Machine-learning estimates, not calculations

{"formula": "P63/mmc Ta3AlC2(0001) on P-3m1 MgBr2(0001)", "xc": "surrogate r2SCAN+rVV10", "remark": "this method failed a lab check: work of separation", "work of separation W_sep [J/m^2]": 0.2}